Estimates, from a fitted model

For each compound: ML-estimated ε_0; ML-estimated coefficient of linear thermal expansion [ppm/°C]; ML-estimated melting point T_m [K]; ML-estimated rigidity [GPa]; ML-estimated ion-clamped dielectric constant
Rb₅SNO₄, 7.4, 30.9, 786, 9.1, 2.5
Lu₃TaTe₇, 20, 12.7, 1643, 23.0, 12
NdO3N, 10, 18.9, 1151, 28.7, 3.5
Li₂TiZnO₄, 11, 13.5, 1477, 49.2, 3.6
Cs₂Be₃P₄O₁₄, 5.6, 16.9, 1301, 31.8, 2.4
MnNd₂NiO₆, 18, 10.5, 1906, 74, 5.5
lithium chlorate (LiClO₃), 5.7, 44.1, 498, 15.5, 2.5
Sr4LaB3O10, 11, 9.4, 1813, 37.2, 3.0
Sr₂LaSbO₆, 18, 9.0, 2318, 59, 3.8
Ca₃MgS₄, 11, 13.9, 2253, 42.8, 4.7
FeSc₂Se₄ (Fd-3m, #227), 14, 9.0, 1631, 24.9, 7.4
PbSn₀.₇Ti₀.₃O₃, 330, 8.8, 1443, 52, 5.8
iron thioaluminate (FeAl₂S₄), 10, 10.1, 1482, 29.7, 5.9
Ba₂HoCe₀.₀₁₈NbGe₀.₆₀₃₆O₅.₄₃₂₄ (Fm-3m, #225), 26, 10.5, 2124, 68, 5.0
CsBaCl₃, 8, 35.0, 1071, 9.7, 2.6
Ba₂Ca₃P₄O₁₅, 11, 14.0, 1697, 41.5, 2.9